Machine-learning estimates for real and hypothetical materials (not simulated directly).

compound  symmetry  method  remark  result
interface between Ta(110) and corundum-structured Ga2O3(01−12)  -  ML-r2SCAN+rVV10 with HSE06 band edges  -  Ec − EF at the interface 0.58 eV
YHoTi2S4N2  Cm, No. 8  ML-r2SCAN+rVV10  4f levels left out  predicted E_gap 0.91 eV